Neural-network predictions for possibly hypothetical materials.

Task: estimate the ML-r2SCAN+rVV10 with HSE06 band edges result for the cubic PbS(110)/orthorhombic ScAlN2(010) [wurtzite (10-10)] interface.
Answer: valence offset (film less substrate) 1.11 eV

Task: estimate the ML-r²SCAN result for the (102) surface of CeRhGa6 [P4/mmm].
Answer: surface energy 1.09 J/m²